Estimated by a model fitted to DFT

Formula	Case	Functional	Remark	Transition level above valence band (+2/+1) [eV]
α-aluminum oxide	Y–Sr defect pair ($\mathrm{Y_{Al}}$–$\mathrm{Sr_{Al}}$)	ML-DFT-HSE06	shallow levels aren't counted	0.38